Within ML-r²SCAN+rVV10 with HSE06 band edges, a hexagonal LaCu₂ (0001)/monoclinic SrBi₂O₄ (100) stack (remark: this method failed a lab check) is found to have a Schottky barrier height for electrons of 0.39 eV.
Within ML-HSE06, tetragonal K₂BaOsO₄ (space group I4̄m2) is found to have a predicted energy gap of 1.73 eV.
germanium-arsenic-selenium glass (9 at.% Ge, 24 at.% As and 67 at.% Se) was studied in ML-r²SCAN with HSE06's shift (remark: a learned potential made the glass; this method failed a lab check), where its predicted E_Tauc equals 1.68 eV.
orthorhombic Eu₂AgSn₄Au (space group Cmcm) was studied in ML-r2SCAN, where its bulk modulus B0 equals 57 GPa.
Within ML-r2SCAN, Sr2Pt3AuSi4 (space group P-4m2) is found to have an enthalpy of formation of -0.86 eV atom⁻¹.
A dilute Al solute in Pd (space group Fm-3m) was studied in ML-r2SCAN, where its solution energy E_sol (elemental solute reference) equals -2.68 eV.
the AlₓGa₁₋ₓAs (x = 0.0625)/InₓAl₁₋ₓP (x = 0.5) heterojunction, pseudomorphic on GaAs(001) was studied in ML-HSE06 + spin-orbit coupling (remark: this method failed a lab check), where its VBO (Al₀.₀₆₂₅Ga₀.₉₃₇₅As relative to In₀.₅Al₀.₅P) equals 0.73 eV.
cubic BeSe (110)/SrGeSeO₆ (0001) [P312] was studied in ML-r²SCAN+rVV10 (remark: this method failed a lab check), where its separation work equals 0.23 J m-2.
hexagonal Rb₂PbO₃ (space group P6₃/mcm) was studied in ML-r2SCAN, where its ε∞ equals 4.07.
Within ML-r²SCAN+rVV10, defect chalcopyrite ZnAl₂Te₄ (100)/cubic Ge (100) (remark: this method failed a lab check) is found to have a separation work of 0.80 J m-2.
Within ML-r²SCAN+rVV10 with HSE06 band edges, Cd (0001) on a BaF₂ (111) substrate is found to have a Schottky barrier height for electrons of 3.18 eV.
Within ML-r²SCAN+rVV10, Zr2PtLa2 (space group C2/m) is found to have an enthalpy of formation of -0.46 eV atom⁻¹.
Within ML-r²SCAN+rVV10, monoclinic Ba₂ErAg₅Se₆ (space group C2/m) (at T = 300 K) is found to have a phonon thermal conductivity of the isotopically pure crystal of 0.56 W/(m·K).
In-W-Zn-O glass (cation ratio In:W:Zn = 51:34:15) was studied in ML-r2SCAN (remark: a learned potential made the glass), where its static dielectric constant equals 14.7.
Within ML-HSE06, trigonal CsMgInBr₆ (space group P312) is found to have a predicted energy gap of 4.10 eV.
Within ML-r²SCAN and HSE06, triclinic La₃AlPd₃F₂₁ (space group P1̄) is found to have a static dielectric constant ε0 of 7.6.
rhombohedral MgNi₇Pt₄O₁₆ (space group R3) was studied in ML-HSE06, where its ε∞ equals 5.65.
Within ML-r2SCAN, rhombohedral K₆OSeF₂ (space group R3̄) is found to have a predicted energy gap of 1.86 eV.
the monoclinic Cs₂SnTe₃ (111̄) surface (space group C2/m) was studied in ML-r²SCAN+rVV10, where its valence band maximum below the vacuum level equals 4.42 eV.
orthorhombic Rb₃GaBi₂ (space group Ibam) was studied in ML-r²SCAN+rVV10, where its conduction-band effective mass equals 0.115 m_0.
Sn-Ga-Si-Zn-O glass (cation ratio Sn:Ga:Si:Zn = 55:31:7:7) was studied in ML-r²SCAN+rVV10 (remark: a learned potential made the glass), where its ρ equals 5.91 g/cc.
Within ML-HSE06, the point defect N_Te in tetragonal Mg₂CdZn₂Te₅ (space group I4̄m2) (remark: further charges may be stable) is found to have a (0/-) CTL above the VBM of 0.12 eV.
a fcc Ag (100)/monoclinic Ga₂S₃ (010) stack was studied in ML-r²SCAN+rVV10 with HSE06 band edges (remark: this method failed a lab check), where its Schottky barrier height for electrons equals 1.43 eV.
The (230) surface of KNaTi2As2O8 (space group Pc) was studied in ML-r2SCAN, where its valence band maximum below the vacuum level equals 5.52 eV.
triclinic Mo(SO₄)₂ (space group P1̄) was studied in ML-r²SCAN+U+rVV10, where its bulk modulus B0 equals 33.2 GPa.
the trigonal Ca₂Ga₁₀Cu₄AgOs₃ (0001) surface (space group P3̄) was studied in ML-r2SCAN, where its work function equals 3.56 eV.
Within ML-r2SCAN, HfSiO₄ with a MoV metal gate (remark: a learned potential made the glass) is found to have a work of separation with slabs frozen at the interface geometry of 1.92 J m-2.
Within ML-r2SCAN, the orthorhombic Cr₅B₄ (103) surface (space group Immm) is found to have a work function of 4.80 eV.
Within ML-HSE06, orthorhombic Ge₄Se₉ (space group Pca2₁) is found to have a predicted energy gap of 2.37 eV.
Within ML-r2SCAN, the monoclinic KAl₂SbO₆ (100) surface (space group P2/m) is found to have a surface formation energy of 0.50 J m-2.
Within ML-r2SCAN, SiP4 (space group P21/c) is found to have an enthalpy of formation of -0.01 eV atom⁻¹.
the KTaO₃/CaₓPb₁₋ₓZrO₃ (x = 0.5) heterojunction, pseudomorphic on PbZr₀.₇₅Sn₀.₂₅O₃(001) was studied in an ML model of a dielectric-dependent hybrid + spin-orbit coupling (remark: this method failed a lab check), where its VBO (KTaO₃ relative to Ca₀.₅Pb₀.₅ZrO₃) equals -0.77 eV.